# Neural-network predictions for possibly hypothetical materials

When melt-quenched amorphous C35H65 (at.%, 2.166 g/cc) is calculated with ML-r2SCAN+rVV10 (remark: a learned potential made the glass), the formation energy per atom is -0.06 eV/atom.
When amorphous As43Ge14Se8Te35 is calculated with ML-r2SCAN+rVV10 (remark: a learned potential made the glass), the formation energy per atom is 0.07 eV/atom.
When melt-quenched amorphous 87PbO·8SiO2·5SnO2 is calculated with ML-r2SCAN+rVV10 (remark: a learned potential made the glass), the formation energy per atom is -1.47 eV/atom.
We ran ML-r2SCAN+rVV10 on melt-quenched amorphous B26P45Te20S9 (remark: a learned potential made the glass) and found that its formation energy per atom is -0.06 eV/atom.